These calculated values have been blurred a little, so none is exact

crystal & space group & case & theory & remark & result \\
\hline
wurtzite gallium mononitride & - & complex of Li in an interstitial position and a C dopant on a N site & approximate HSE & - & binding energy (positive if they attract) (between neutral defects) 3.26 eV \\
baddeleyite-type hafnium dioxide & - & complex of N in an interstitial position and a S dopant on an O site & approximate HSE & S_O–N_i(+5) can rearrange into a lower defect; S_O–N_i(+5) may not be converged; S_O–N_i can rearrange into a lower defect; N_i can rearrange into a lower defect; a level of S_O–N_i may be missing & binding energy (positive if they attract) (S_O(+2) + N_i(+3) → S_O–N_i(+5)) 0.39 eV \\
β-trisilicon tetranitride & No. 176 & complex of H in an interstitial position and a B dopant on a Si site & approximate HSE & - & binding energy (positive if they attract) (Fermi level at mid-gap) 0.97 eV \\
α-quartz silicon(IV) oxide & - & complex of Na in an interstitial position and a S dopant on an O site & approximate HSE & - & binding energy (positive if they attract) (S_O(0) + Na_i(0) → S_O–Na_i(0)) 0.14 eV \\
m-zirconium oxide & - & complex of an O vacancy and a Mg dopant on a Zr site & approximate HSE & the host may rearrange around Mg_Zr–v_O(+2) & binding energy (positive if they attract) (Mg_Zr(0) + v_O(+2) → Mg_Zr–v_O(+2)) 1.26 eV \\
alpha-aluminium oxide & No. 167 & complex of a N dopant on an O site and a Mg dopant on an Al site & approximate HSE & - & binding energy (positive if they attract) (between neutral defects) 1.29 eV \\
4H-carborundum & - & complex of N in an interstitial position and a Cl dopant on a C site & approximate HSE & N_i can rearrange into a lower defect & binding energy (positive if they attract) (Fermi level at the conduction band's bottom) 1.68 eV \\
wurtzite aluminium nitride & No. 186 & complex of a S dopant on a N site and a Hf dopant on an Al site & approximate HSE & - & binding energy (positive if they attract) (Fermi level at the conduction band's bottom) 0.95 eV \\